# Neural-network predictions for known or invented materials

Calculations on Co5Sc2B4 (Fmmm) with ML-r2SCAN meta-GGA yield an unscreened plasma frequency of 2.9 eV.
With ML-r²SCAN+rVV10 with HSE06 band edges, we obtain for an α-Pt2Si(112)/tetragonal Cu2ZnGeS4(110) Schottky contact (remark: this method failed a lab check) a Schottky barrier to the conduction band of 0.8 eV.
With ML-r²SCAN+rVV10, we obtain for Pr4Fe2Zn3Te12 (I-42m) a formation energy from the elements of -0.9 eV per atom.
With ML-r²SCAN+rVV10, we obtain for the SnIn3La2Te6 (31-1) surface (C2/m) a surface energy γ of 0.4 J/m^2.
With ML-r²SCAN+U and HSE06, we obtain for Hf2NiCaO7 (Cmcm) a static εr of 24.
With ML-r2SCAN meta-GGA, we obtain for TlSc2S (R-3m) an unscreened plasma frequency of 3.8 eV.
With ML-r2SCAN meta-GGA, we obtain for Sn4Pd4Ca3 (I-43m) an unscreened plasma frequency of 3.3 eV.
With ML-r²SCAN+rVV10, we obtain for glassy 51.9La2O3–25Ta2O5–8.3Al2O3–14.8TeO2 (mol%) (remark: a learned potential made the glass) an E_form of -3.3 eV per atom.
With ML-r²SCAN+rVV10 with HSE06 band edges, we obtain for C on Se's site in Er2MgSe4 (Fd-3m) (in the growth that favours it most) (remark: further charges may be stable) a midgap formation energy of 3.8 eV.
With ML-r²SCAN+rVV10, we obtain for glassy 71.8HfO2–22.4Ta2O5–5.8Sc2O3 (mol%) (remark: a learned potential made the glass) an elastic modulus of 128 GPa.
With ML-r²SCAN+rVV10, we obtain for Zn2GeTe3 (R3m) (temperature: 300) a direction-averaged phonon thermal conductivity of the isotopically pure crystal at room temperature from the Boltzmann transport equation with r2SCAN of 2.8 W/m·K.
With ML-r²SCAN+rVV10, we obtain for Nb2GaTe4 (P21/m) a bulk modulus B0 of 43 GPa.
With ML-r²SCAN+U, we obtain for Cu2GeF8 (Cc) a hole eff. mass of 21 m_e.
With ML-HSE06 hybrid DFT, we obtain for RaCaP2 (P-62m) an ε∞ of 6.7.
Calculations on melt-quenched amorphous Ni41Hf37Zr22 with ML-r2SCAN meta-GGA (remark: a learned potential made the glass) yield a mass density (ρ) of 10.7 g/cm³.
Calculations on glassy 85.3SiO2–5.3P2O5–9.5ZrO2 (mol%) with ML-r²SCAN with HSE06's shift (remark: a learned potential made the glass; this method failed a lab check) yield an estimated optical band gap (Tauc) of 6.3 eV.
Calculations on Zn0.1875Mg0.8125Se/InP on InP(001) with ML-HSE06 with spin–orbit coupling (remark: this method failed a lab check) yield a conduction band offset of InP with respect to Zn0.1875Mg0.8125Se of -0.7 eV.
Calculations on V6Y4Cu3O24 (P1) with ML-r²SCAN+U yield a bulk modulus B0 of 106 GPa.
Calculations on Ga3In2Ta30Sb5 (P31) with ML-r2SCAN meta-GGA yield a bulk modulus B0 of 186 GPa.
Calculations on monoclinic Ga4GeO8(001)/rock-salt NdN(100) with ML-r²SCAN+rVV10 (remark: this method failed a lab check) yield an interface separation energy of 1.3 J/m^2.
With ML-PBEsol+U, we obtain for Fe2MgSrF9 (Cmc21) a static εr of 10.
Calculations on the (101) surface of Cd3HgTe4 (I-42m) (from the bulk band edges) with ML-r²SCAN+rVV10 yield a VBM depth below vacuum of 5.5 eV.
With ML-r²SCAN+rVV10, we obtain for Ga10Sn6Ge4O15 (P6/mmm) a formation energy from the elements of -1.4 eV per atom.
Calculations on Ti2VNi12Al (P-6m2) with ML-r2SCAN meta-GGA yield a formation energy from the elements of -0.4 eV per atom.